Neural-network predictions.

We ran ML-r2SCAN meta-GGA on monoclinic Ca2Cu2HfTe5 in C2/m and found that its m_e* is 0.41 m_0. When hexagonal BaHgSe in P6_3/mmc is calculated with ML-HSE06 hybrid DFT, the predicted energy band gap is 0.98 eV.